ZnFe3Co2Pt4 [F-43m] by ML-DFT (r2SCAN) → ħω_p 5.4 eV
YSn2 [P63/mmc] by ML-vdW-DF3-opt2 → ΔH_f -0.5 eV per atom
NaAl2F7 [P2/m] by ML-DFT (r2SCAN) → ΔH_f -3.7 eV per atom
LaMg5 [Cmmm] by ML-DFT (r2SCAN) → ħω_p 3.7 eV
graphite-type C (0001) with a Ga (010) overlayer by ML-r2SCAN+rVV10 (remark: this method failed a lab check) → work of separation 0.3 J/m^2
LiNaGe2Br6 [Pa-3] by ML-DFT (r2SCAN) → shear elastic modulus 6 GPa
CsGdFeO3 [P21/m] by ML-r2SCAN+U and HSE06 → static relative permittivity 13
MgTe0.125S0.875–GaAs heterointerface on a (001) Si substrate by ML-HSE06+SOC (remark: this method failed a lab check) → conduction band lineup (second layer measured from the first layer) -0.2 eV
ZnO [F-43m], Zn migration by the interstitial mechanism, charge: 2, path: the easiest by ML-r2SCAN on a learned potential's paths → E_m 0.4 eV
SrSnO3–BiSc0.75Al0.25O3 heterointerface on a (001) K0.5Na0.5Nb0.5Sb0.5O3 substrate by an ML model of a dielectric-dependent hybrid+SOC (remark: this method failed a lab check) → conduction band lineup (second layer measured from the first layer) 0.3 eV
Sc3Ir4Zn [P21/c] by ML-r2SCAN, quasi-harmonic to first order → average linear CTE at room temperature (r2SCAN) 8 ×10⁻⁶ K⁻¹
rhombohedral gadolinium oxide fluoride, O-on-F antisite defect by ML-hybrid DFT (HSE06) (remark: further charges may be stable) → acceptor ionization energy (-/0) 1.0 eV
a-Al2O3 covered by Ba3Bi, interfacial oxygen 7 nm⁻² by ML-DFT (r2SCAN) (remark: a learned potential made the glass) → work of adhesion W_ad for rigid separation 2.5 J/m^2
Sr2NiGa3 [Pmm2] by ML-DFT (r2SCAN) → shear elastic modulus 26 GPa
Li4MoO5 [P-1] by ML-DFT (r2SCAN) → electron effective mass m* 5 m_e
Ca2AuZn [P21/m] by ML-DFT (r2SCAN) → ΔH_f -0.6 eV per atom
Y5SbSe4 [I4/mmm] by ML-r2SCAN+rVV10 → shear elastic modulus 41 GPa
Ga0.5In0.5As–Al0.375Ga0.625As0.75Sb0.25 heterointerface on a (001) GaAs substrate by ML-HSE06+SOC (remark: this method failed a lab check) → valence band lineup (first layer measured from the second layer) 0.0 eV
WRe(010) [Cmmm] by ML-DFT (r2SCAN) → O adsorption energy (r2SCAN) -1.6 eV
Ge3BPtO9(11-20) [R3m], from the bulk band edges by ML-DFT (r2SCAN) → ionization potential 7.0 eV
lead aluminate (PbAl2O4) [Pnma], (100) facet, from the bulk band edges by ML-DFT (r2SCAN) → ionization potential 5.0 eV
amorphous Co47Al31Si22 oxide by ML-r2SCAN+rVV10 (remark: a learned potential made the glass) → material density 3.8 g/cm³
a-Se0.45S0.32As0.23 by an ML model of a learned potential → mass density ρ_m 3.5 g/cm³
a-SiO2 covered by TiCd by ML-DFT (r2SCAN) (remark: a learned potential made the glass) → work of adhesion W_ad for rigid separation 0.6 J/m^2
Li2Sc3Si [R-3m], neutral missing Sc atom, Sc-rich by ML-DFT (r2SCAN) → formation energy E_f 1.6 eV
Ca3SiO [Imma], F on O's site by ML-r2SCAN with HSE06 band edges (remark: further charges may be stable) → (0/+) CTL above the VBM 0.6 eV
Mo-terminated SrMoO3 (001) with a Re (0001) overlayer by ML-r2SCAN+rVV10 (remark: this method failed a lab check) → work of separation 2.9 J/m^2
K4Sn3Sb3F19 [P3], missing F atom by ML-DD-RSH-CAM (remark: further charges may be stable) → acceptor ionization energy (-/0) 4.8 eV
film of P63/mmc Tc (0001) on Im-3m W (111), coincidence cell 2 by ML-r2SCAN+rVV10 (remark: this method failed a lab check) → work of separation 5.0 J/m^2
film of P6/mmm LaCu2 (0001) on R3m GeTe (11-20) by ML-r2SCAN+rVV10 with HSE06 band edges (remark: this method failed a lab check) → electron barrier height 0.5 eV
Sr2Ga2CuNi2Pd [P4/nmm] by ML-DFT (r2SCAN) → ħω_p 4.2 eV
Cs7Tl7Si7Ge3S26 [I41/acd] by ML-r2SCAN+rVV10 → B_0 20 GPa